Machine-learning estimates for possibly hypothetical materials (not calculations).

ML-HSE06+D3 gives Cd5Zn(OH)S5Br in Pm an estimated band gap of 2.22 eV.
ML-HSE06 gives Sr2YbNb4O8Te in P2_1/m an estimated band gap of 0.78 eV.